Please note that all values here are machine-learned estimates of the indicated method's results, not actual calculations or measurements. Some random noise has been added.

This section concerns a sulfur–rhenium defect pair (S_O–Re_Ti) in rutile titania (No. 136), whose complex binding energy (positive = bound) for neutral defects in ML-predicted HSE06 is 1.22 eV.
Using ML-predicted r2SCAN, we find that the interfacial segregation energy (energy at the preferred interface site, taking the semiconductor interior as zero) for a single C interstitial in the interfacial region of Ba/Si(001) (remark: an idealized interface) is -3.0 eV.
Modelling the Al(111)/B-terminated HfB2(0001) (aluminium diboride structure) interface after the addition of a sheet density of 1.3e15 Al atoms per cm² (remark: not checked against measurements) with ML-predicted r2SCAN, one finds that the relaxed interfacial work of separation is about 1.76 J m⁻².
This section concerns the Sb_Se-Mo_i associate in cubic zinc selenide, whose E_bind (> 0 is attractive) for neutral defects in ML-predicted HSE06 is about 2.63 eV.
For NiAl(110) deposited over H impurities at 1.3e15 cm⁻² on VB(101) (CrB structure) (remark: this method has passed no lab check, and failed one on pairs that react), the relaxed separation energy per unit area at the ML-predicted r2SCAN+rVV10 level of theory is 1.8 J m⁻².
With the ML-predicted r2SCAN functional, the segregation energy (minimum dopant energy over interface sites minus its energy within the semiconductor) for a single Ge atom replacing Si at the plane of contact between Ti and Si(110) (remark: an idealized interface) works out to about 0.1 eV.
This section concerns interstitial Li where Al (fcc) meets Ge(111) (remark: an idealized interface), whose segregation energy (minimum dopant energy over interface sites minus its energy within the semiconductor) in ML-predicted r2SCAN is about -0.5 eV.
ML-predicted r2SCAN predicts the segregation energy (best interface site versus semiconductor bulk, negative values favour pile-up) for an interface between Sn and Si(001) containing Be at a site normally held by Si (remark: an idealized interface) to be -1.31 eV.
The value we adopt for the ML-predicted HSE06 binding energy (energy released when two neutral defects form a neutral pair) of a defect pair in single-layer WS2 with one H atom in place of a host S atom next to an extra Co atom on the monolayer is 1.7 eV.
What does ML-predicted HSE06 give for the Eb (isolated defects minus complex) for neutral defects of Fe on In's site next to vanadium on In's site in zinc-blende InP (F-43m)? 0.4 eV.
Turning to an extra H atom between lattice sites where ScAs meets Ge(001) (remark: an idealized interface), the ML-predicted r2SCAN segregation energy per atom (most stable interface position minus a position inside the semiconductor) amounts to -1.1 eV.
Within ML-predicted HSE06, the Eb for neutral defects (positive if bound) for substitutional yttrium on the beryllium site neighboring substitutional cobalt on the beryllium site (YBe–CoBe) in wurtzite BeO (P63mc, #186) comes to 1.5 eV.
For the vacancy-centred P4V cluster in α-germanium with an interstitial Nb atom attached (remark: all defects neutral), we find the ML-predicted HSE06 interstitial-to-cluster binding energy to be 2.95 eV.
The segregation energy (minimum dopant energy over interface sites minus its energy within the semiconductor) obtained with ML-predicted r2SCAN for one Na atom in an interstitial position at the interface of Si(001) with an overlayer of YGa2 (relaxed from COD 1523117) (remark: an idealized interface) is about -1.7 eV.
Question: For an interface between a-Al0.6Hf0.4O1.7 and SiGe(001) containing a single Co interstitial (remark: an idealized interface; a learned potential made the glass), what is the dopant segregation energy in ML-predicted r2SCAN? Answer: -1.3 eV.
